RbNbBr6 (F-43m) by ML-r2SCAN+rVV10 => estimated band gap 1.51 eV